At the ML-HSE06 on a learned potential's paths level, Y vacancy (Vac_Y) diffusion in AlYN2 (Pmc21) (ion charge: 3, path: the easiest) shows a migration barrier of 1.7 eV.

At the ML-r²SCAN+U on a learned potential's paths level, Mn vacancy (Vac_Mn) diffusion in MnAs3O9 (C2221) (ion charge: 3, path: the easiest) shows a migration barrier of 1.8 eV.

According to ML-r²SCAN on a learned potential's paths, Cu migration by the vacancy mechanism in AuCu7 (Fm-3m) (path: the easiest) has a migration barrier of 0.7 eV.

At the ML-HSE06 on a learned potential's paths level, Zr vacancy (Vac_Zr) diffusion in ZrO2 (I4/mmm) (ion charge: 1, path: the easiest) shows a migration barrier of 2.1 eV.

At the ML-r²SCAN on a learned potential's paths level, C vacancy (Vac_C) diffusion in Th5C4 (R-3m) (path: the easiest) shows a migration barrier of 2.1 eV.

At the ML-HSE06 on a learned potential's paths level, O migration by the vacancy mechanism in La4Zr3O12 (P1) (charge: 1, path: the easiest) shows a migration barrier of 0.6 eV.

At the ML-HSE06 on a learned potential's paths level, diffusion of interstitial S in TaCs3S4 (R-3) (path: the easiest) shows a migration barrier of 0.6 eV.

According to ML-r²SCAN on a learned potential's paths, Ca migration by the vacancy mechanism in CaPd2Ge2 (I4/mmm) (path: the easiest) has a migration barrier of 2.8 eV.

According to ML-r²SCAN on a learned potential's paths, O vacancy (Vac_O) diffusion in LaYO3 (Pnma) (ion charge: -2, path: the easiest) has a migration barrier of 0.5 eV.

At the ML-r²SCAN+U on a learned potential's paths level, diffusion of interstitial O in Mg2BO4 (I41/amd) (ion charge: -2, path: the easiest) shows a migration barrier of 0.6 eV.

At the ML-HSE06 on a learned potential's paths level, P vacancy (Vac_P) diffusion in NaMoO6P (P21/c) (ion charge: 2, path: the easiest) shows a migration barrier of 2.0 eV.

According to ML-r²SCAN on a learned potential's paths, O vacancy (Vac_O) diffusion in Ti7SnBa8O24 (I4mm) (ion charge: -2, path: the easiest) has a migration barrier of 0.7 eV.